Estimates for ideal, clean interfaces

P4/mmm CoPt(100)/Pnma Ru2Si(010) stack by ML-predicted r2SCAN+rVV10 -> work of separation 4.31 J/m²
Pm-3m NiAl(110)/Pna2_1 LiB3O5(100) stack by ML-predicted r2SCAN+rVV10 (remark: this method failed a lab check: work of separation) -> work of separation 0.9 J/m²
Fm-3m ErSb(100) on I-4 Ni3P(110) by ML-predicted r2SCAN+rVV10 -> work of separation 1.85 J/m²
P2_1/m TaSe3(001)/Pm-3m ScPt3(100) stack by ML-predicted r2SCAN+rVV10 -> work of separation 1.95 J/m²
Fm-3m Al(100)/P6/mmm AlB2(10-11) stack by ML-predicted r2SCAN+rVV10 -> work of separation 2.06 J/m²
P6/mmm NbB2(10-11)/Fm-3m LaP(100) stack by ML-predicted r2SCAN+rVV10 (remark: this method failed a lab check: work of separation) -> work of separation 1.98 J/m²
P6_3/mmc AuSn(10-10)/P4_2/m La2Pd2O5(100) stack by ML-predicted r2SCAN+rVV10 (remark: this method failed a lab check: work of separation) -> work of separation 1.03 J/m²
P6_3/mmc CrSb(0001)/Pm-3m Ni3Ge(111) stack by ML-predicted r2SCAN+rVV10 -> work of separation 2.42 J/m²